# Machine-learning estimates for real and hypothetical materials (not first-principles results)

Gd3NiAlS7 in P63 / ML-DFT-r2SCAN / bulk modulus B0 65 GPa
Ta3HfSiB3O16 in No. 115, oxygen monovacancy / ML-DFT-HSE06 (remark: further charges may be stable) / acceptor level (0/−) above Ev 4.7 eV
Sc2LiNaTe4 in No. 166 / ML-r²SCAN+rVV10 / modulus of elasticity in shear 25 GPa
4H-SiC–amorphous Si0.8Sc0.2O1.38N0.35 interface / ML-r²SCAN with hybrid band edges (remark: a learned potential made the glass; this method failed a lab check) / electron injection barrier 2.3 eV
AuCdRbSe2 in No. 54 / ML-r²SCAN and r²SCAN+rVV10 / static dielectric constant 9
Si0.94Zr0.06ON0.667 glass / ML-r²SCAN+rVV10 (remark: a learned potential made the glass) / formation energy -2.1 eV/atom
sodium oxide (111) (antifluorite structure)–aluminum(111) interface / ML-r²SCAN+rVV10 with HSE06 band edges / Schottky barrier Φn 2.1 eV
Tl16Rb7CsF24 in No. 160 / ML-DFT-r2SCAN / static dielectric constant 15
Bi5Cu6Si in No. 65 / ML-DFT-r2SCAN / predicted band gap Eg 0.0 eV
Ca2HfSe4 in No. 55 / ML-r²SCAN+rVV10 / predicted band gap Eg 1.3 eV
Rb3Cs12Se3Br19Cl2 in No. 160 / ML-r²SCAN and r²SCAN+rVV10 / static dielectric constant 5.6
orthorhombic bismuth indate (110) on top of tetragonal Cu2ZnSiTe4(110) / ML-r²SCAN+rVV10 with HSE06 band edges / barrier height for holes going from the film to the substrate -2.0 eV
gallium nitride–amorphous Y0.9Ge0.1O1.55 interface / ML-r²SCAN with hybrid band edges (remark: a learned potential made the glass; this method failed a lab check) / electron injection barrier 1.4 eV
LiGeSb3 in No. 58, temperature: 300 / ML-DFT-r2SCAN / lattice contribution to the thermal conductivity at 300 K (directional average, single isotope per element, r2SCAN + BTE) 1.3 W m⁻¹ K⁻¹
(TiO2)0.48(GeO2)0.4(ZrO2)0.12 glass / ML-r²SCAN+rVV10 (remark: a learned potential made the glass) / tensile modulus 91 GPa
Nb4Ra3O13 in No. 15 / ML-DFT-HSE06 / predicted band gap Eg 5.7 eV